{"formula": "Ba8Bi5Cl", "sg": "#82", "xc": "ML-r2SCAN+rVV10", "electron effective mass m_e* along the c direction [m0]": 0.34}
{"formula": "TaO(VO4)", "sg": "#33", "xc": "ML-DFT (r2SCAN)", "electron effective mass m_e* along the c direction [m0]": 0.76}
{"formula": "C4H10LaO2AsSe2", "sg": "Iba2", "xc": "ML-r2SCAN+rVV10", "electron effective mass m_e* along the c direction [m0]": 1.94}
{"formula": "PdNbBiO6", "sg": "#102", "xc": "ML-r2SCAN+U", "electron effective mass m_e* along the c direction [m0]": 1.33}